Q: What does ML-r2SCAN meta-GGA give for orthorhombic BaLaPtSi3 [Fmmm]?
A: The dielectric loss factor ε″ at 633 nm wavelength is 15.5.

Task: estimate the ML-r2SCAN meta-GGA result for orthorhombic SrLaNi2In4 [Amm2].
Answer: dielectric loss factor ε″ at 633 nm wavelength 19.5

Task: estimate the ML-r2SCAN meta-GGA result for triclinic La2In5Sn5 [P-1].
Answer: dielectric loss factor ε″ at 633 nm wavelength 26.8

Q: What does ML-r2SCAN meta-GGA give for orthorhombic ZrPS [Immm]?
A: The dielectric loss factor ε″ at 633 nm wavelength is 7.7.

Task: estimate the ML-r2SCAN meta-GGA result for ThGa2Al2 [I4/mmm].
Answer: dielectric loss factor ε″ at 633 nm wavelength 25.5

Q: What does ML-r2SCAN meta-GGA give for orthorhombic Y2CuAl3 [Pmm2]?
A: The dielectric loss factor ε″ at 633 nm wavelength is 12.6.

Q: What does ML-r2SCAN meta-GGA give for tetragonal VP2 [I4/mcm]?
A: The dielectric loss factor ε″ at 633 nm wavelength is 18.5.

Task: estimate the ML-r²SCAN+rVV10 result for GeAgS2 [P4/mmm].
Answer: dielectric loss factor ε″ at 633 nm wavelength 4.9

Task: estimate the ML-r2SCAN meta-GGA result for monoclinic Pd2Ag5Au5 [C2/m].
Answer: dielectric loss factor ε″ at 633 nm wavelength 10.7

Task: estimate the ML-r2SCAN meta-GGA result for cubic Ti2NIn [Fm-3m].
Answer: dielectric loss factor ε″ at 633 nm wavelength 19.7

Task: estimate the ML-r²SCAN+rVV10 result for BaLaSnGa [R3m].
Answer: dielectric loss factor ε″ at 633 nm wavelength 15.6

Task: estimate the ML-r2SCAN meta-GGA result for monoclinic Ba2GaAg [P21/m].
Answer: dielectric loss factor ε″ at 633 nm wavelength 12.3

Task: estimate the ML-r²SCAN+rVV10 result for cubic InAuSeF [Pm-3].
Answer: dielectric loss factor ε″ at 633 nm wavelength 4.1

Q: What does ML-r2SCAN meta-GGA give for tetragonal Pt5CuAg2 [I4/mmm]?
A: The dielectric loss factor ε″ at 633 nm wavelength is 21.8.

Task: estimate the ML-r2SCAN meta-GGA result for orthorhombic SrMo6 [Cmcm].
Answer: dielectric loss factor ε″ at 633 nm wavelength 29.0

Task: estimate the ML-r2SCAN meta-GGA result for monoclinic ZnCo2Hg16BPd2 [P2/c].
Answer: dielectric loss factor ε″ at 633 nm wavelength 25.5